Surrogate-model predictions

With ML-predicted r2SCAN+rVV10, we obtain for tetragonal pentavanadium trisilicide (100) deposited on orthorhombic chromium monoboride (010) a work of separation (WoS) of 5.14 J/m^2. With ML-predicted r2SCAN+rVV10, we obtain for hexagonal hafnium(0001) deposited on monoclinic SrGa₄O₇(100) (remark: this method failed a lab check: work of separation) a work of separation (WoS) of 3.51 J/m^2. Calculations on L21 Co₂FeAl(110) deposited on monoclinic titanium monoxide (201) with ML-predicted r2SCAN+rVV10 yield a work of separation (WoS) of 3.07 J/m^2. Calculations on iron(110)/yttrium orthovanadate (110) with ML-predicted r2SCAN+rVV10 (remark: this method failed a lab check: a work of adhesion's change between two substrates) yield an interfacial cleavage energy of 1.47 J/m^2. Calculations on nickel monoaluminide (110)/TaN-terminated tungsten carbide-structured tantalum nitride (10−11) with ML-predicted r2SCAN+rVV10 (remark: this method has passed no lab check, and failed one on pairs that react) yield an interfacial cleavage energy of 2.89 J/m^2. Calculations on tetragonal Hf₅Te₄(100) deposited on α-CdP₂(110) with ML-predicted r2SCAN+rVV10 (remark: this method failed a lab check: work of separation) yield a work of separation (WoS) of 0.65 J/m^2. Calculations on orthorhombic Hf₃AlN(001) deposited on PbFCl-type barium hydride chloride (001) with ML-predicted r2SCAN+rVV10 (remark: this method failed a lab check: work of separation) yield a work of separation (WoS) of 0.61 J/m^2. With ML-predicted r2SCAN+rVV10, we obtain for tetragonal bismuth oxyselenide (101) deposited on rhombohedral NaInS₂(10-11) a work of separation (WoS) of 0.64 J/m^2. With ML-predicted r2SCAN+rVV10, we obtain for Pnma NiSi(001) on R-3m RbDyO2(10-14) (remark: this method failed a lab check: work of separation) a work of separation (WoS) of 1.41 J/m^2. With ML-predicted r2SCAN+rVV10, we obtain for cubic magnesium sulfide (100) deposited on rhombohedral Ba₂NF(10-14) a work of separation (WoS) of 0.74 J/m^2. Calculations on Ce(001) on V-ended V2AlC(0001) (211 MAX structure) with ML-predicted r2SCAN+rVV10 (remark: this method has passed no lab check, and failed one on pairs that react) yield an interfacial cleavage energy of 3.28 J/m^2. With ML-predicted r2SCAN+rVV10, we obtain for cobalt aluminide (110)/strontium molybdate(IV) (110) (remark: this method has passed no lab check, and failed one on pairs that react) an interfacial cleavage energy of 1.92 J/m^2. Calculations on cubic strontium zirconate (110) deposited on tetragonal cadmium silicon arsenide (101) with ML-predicted r2SCAN+rVV10 yield a work of separation (WoS) of 0.69 J/m^2. Calculations on copper(001)/hafnium silicate (100) with ML-predicted r2SCAN+rVV10 (remark: this method failed a lab check: a work of adhesion's change between two substrates) yield an interfacial cleavage energy of 0.92 J/m^2. Calculations on hafnium(0001)/barium oxide (110) with ML-predicted r2SCAN+rVV10 (remark: this method failed a lab check: a work of adhesion's change between two substrates) yield an interfacial cleavage energy of 2.11 J/m^2. With ML-predicted r2SCAN+rVV10, we obtain for tantalum(110)/magnesium silicon nitride (100) (remark: this method failed its lab check) an interfacial cleavage energy of 2.73 J/m^2. Calculations on orthorhombic Nb₂B₃(010) deposited on rhombohedral RbDyO₂(10-14) with ML-predicted r2SCAN+rVV10 (remark: this method failed a lab check: work of separation) yield a work of separation (WoS) of 1.83 J/m^2. With ML-predicted r2SCAN+rVV10, we obtain for P-6m2 TaN(10-11) on Fd-3m SrPd2(110) a work of separation (WoS) of 3.21 J/m^2. With ML-predicted r2SCAN+rVV10, we obtain for CaCu5-type YCo₅(0001) deposited on rhombohedral calcium carbonate (0001) (remark: this method failed a lab check: work of separation) a work of separation (WoS) of 0.97 J/m^2. With ML-predicted r2SCAN+rVV10, we obtain for cubic TiIr₃(100) deposited on Ruddlesden-Popper Ca₃Ti₂O₇(100) (remark: this method failed a lab check: work of separation) a work of separation (WoS) of 2.28 J/m^2. Calculations on cubic TmAu(110) deposited on β-YSF(0001) with ML-predicted r2SCAN+rVV10 (remark: this method failed a lab check: work of separation) yield a work of separation (WoS) of 1.26 J/m^2. Calculations on rhombohedral zinc metatitanate (0001) deposited on trigonal BaMg₂P₂(0001) with ML-predicted r2SCAN+rVV10 yield a work of separation (WoS) of 1.64 J/m^2. Calculations on Fd-3m YNi2(100) on Pnma Cr3C2(100) with ML-predicted r2SCAN+rVV10 yield a work of separation (WoS) of 3.81 J/m^2. Calculations on η′-Cu₆Sn₅(100) deposited on cubic lanthanum tristannide (100) with ML-predicted r2SCAN+rVV10 yield a work of separation (WoS) of 1.52 J/m^2.